Surrogate-model predictions

Formula, Method, Work of separation per unit area [J m-2]
I4/m Zr5Te4(100) on Pnma Ni3B(011), ML-estimated r²SCAN+rVV10, 2.45